Estimated by a model fitted to DFT

{"formula": "Fd-3m LiZn(111)/P-3m1 TiTe2(0001) interface", "xc": "estimated r2SCAN+rVV10", "interfacial work of separation [J m-2]": 0.87}
{"formula": "P63/mmc ZrNi3(10-11)/P63/mmc Zr(10-10) interface", "xc": "estimated r2SCAN+rVV10", "interfacial work of separation [J m-2]": 4.93}
{"formula": "P-62m TaN(11-20)/Pbca PdSe2(001) interface", "xc": "estimated r2SCAN+rVV10", "remark": "this method failed a lab check: work of separation", "interfacial work of separation [J m-2]": 0.49}
{"formula": "Pm-3m MgAu(100)/Pm-3m Ca3BiN(100) interface", "xc": "estimated r2SCAN+rVV10", "remark": "this method failed a lab check: work of separation", "interfacial work of separation [J m-2]": 1.29}
{"formula": "Pm-3m CsPbCl3(100)/Pm-3m TlCl(100) interface", "xc": "estimated r2SCAN+rVV10", "interfacial work of separation [J m-2]": 0.43}
{"formula": "Pnma TiSi(001) on P63/mmc CuS(0001)", "xc": "estimated r2SCAN+rVV10", "interfacial work of separation [J m-2]": 2.46}
{"formula": "Pm-3m FeCo(110)/C2/m Lu2Si2O7(110) interface", "xc": "estimated r2SCAN+rVV10", "remark": "this method failed a lab check: work of separation", "interfacial work of separation [J m-2]": 1.13}
{"formula": "P6/mmm ThIr5(0001)/C2/m MnPS3(001) interface", "xc": "estimated r2SCAN+rVV10", "remark": "this method failed a lab check: work of separation", "interfacial work of separation [J m-2]": 1.78}
{"formula": "Pm-3m Ni3Ge(100)/P6/mmm TaB2(10-12) interface", "xc": "estimated r2SCAN+rVV10", "interfacial work of separation [J m-2]": 5.26}
{"formula": "F-43m VFeSb(110)/Fm-3m PbF2(110) interface", "xc": "estimated r2SCAN+rVV10", "interfacial work of separation [J m-2]": 1.18}
{"formula": "Pnma SrRuO3(010)/P63/mcm Hf5Al3N(10-10) interface", "xc": "estimated r2SCAN+rVV10", "interfacial work of separation [J m-2]": 4.23}
{"formula": "F-43m TmNiSb(110)/P-3m1 PtS2(0001) interface", "xc": "estimated r2SCAN+rVV10", "interfacial work of separation [J m-2]": 1.37}
{"formula": "Pa-3 FeS2(100)/R-3m NaLuS2(10-14) interface", "xc": "estimated r2SCAN+rVV10", "interfacial work of separation [J m-2]": 0.93}
{"formula": "F-43m GaN(100) on I-43m Ca4Al6O13(100)", "xc": "estimated r2SCAN+rVV10", "interfacial work of separation [J m-2]": 2.44}
{"formula": "Pmmn Ag3Sn(100)/P63/mmc Zr(0001) interface", "xc": "estimated r2SCAN+rVV10", "interfacial work of separation [J m-2]": 2.81}
{"formula": "Pnma Cr3C2(101)/I4/mmm KrF2(112) interface", "xc": "estimated r2SCAN+rVV10", "remark": "this method failed a lab check: work of separation", "interfacial work of separation [J m-2]": 3.98}
{"formula": "Im-3m Li(111) on P4/mbm Mo3B2(110)", "xc": "estimated r2SCAN+rVV10", "interfacial work of separation [J m-2]": 3.11}
{"formula": "Pm-3m LaPd3(110)/Cmcm CrB(010) interface", "xc": "estimated r2SCAN+rVV10", "interfacial work of separation [J m-2]": 3.58}
{"formula": "Ca(111)/GaN(11−20)", "xc": "estimated r2SCAN+rVV10", "remark": "this method failed its lab check", "interfacial work of separation [J m-2]": 2.14}
{"formula": "Fm-3m ScSb(100)/Pm-3m CoAl(110) interface", "xc": "estimated r2SCAN+rVV10", "interfacial work of separation [J m-2]": 2.11}
{"formula": "Ir(111)/LaAlO3(10−10)", "xc": "estimated r2SCAN+rVV10", "remark": "this method failed a lab check: a work of adhesion's change between two substrates", "interfacial work of separation [J m-2]": 1.27}
{"formula": "Fm-3m PtSn2(110)/Fm-3m TaC(100) interface", "xc": "estimated r2SCAN+rVV10", "interfacial work of separation [J m-2]": 1.33}
{"formula": "I41/amd Mo2N(100) on P-3m1 Ni2In3(10-10)", "xc": "estimated r2SCAN+rVV10", "interfacial work of separation [J m-2]": 2.63}
{"formula": "Fm-3m KF(100)/Pnnm RuAs2(010) interface", "xc": "estimated r2SCAN+rVV10", "interfacial work of separation [J m-2]": 0.24}
{"formula": "P6422 TaSi2(10-11) on F-43m GaN(110)", "xc": "estimated r2SCAN+rVV10", "remark": "this method failed a lab check: work of separation", "interfacial work of separation [J m-2]": 2.31}
{"formula": "Rh(001) on YF3(111) (β-YF3 structure)", "xc": "estimated r2SCAN+rVV10", "remark": "this method failed a lab check: a work of adhesion's change between two substrates", "interfacial work of separation [J m-2]": 0.74}
{"formula": "W(110)/Ca-ended CaZrO3(010)", "xc": "estimated r2SCAN+rVV10", "remark": "this method failed a lab check: a work of adhesion's change between two substrates", "interfacial work of separation [J m-2]": 1.49}
{"formula": "Ama2 Sr2SnS4(010)/Pnma ThS2(011) interface", "xc": "estimated r2SCAN+rVV10", "interfacial work of separation [J m-2]": 0.86}
{"formula": "R3m NiS(02-21)/Pbam Ca2SnO4(010) interface", "xc": "estimated r2SCAN+rVV10", "remark": "this method failed a lab check: work of separation", "interfacial work of separation [J m-2]": 0.89}
{"formula": "R-3 Y6WO12(11-20) on Fm-3m NaBr(100)", "xc": "estimated r2SCAN+rVV10", "interfacial work of separation [J m-2]": 0.69}
{"formula": "Pbcn CaNb2O6(010)/Fm-3m CaF2(110) interface", "xc": "estimated r2SCAN+rVV10", "interfacial work of separation [J m-2]": 1.04}
{"formula": "Pm-3m NdCd(110) on P63/mmc Mo2GaC(10-10)", "xc": "estimated r2SCAN+rVV10", "interfacial work of separation [J m-2]": 2.08}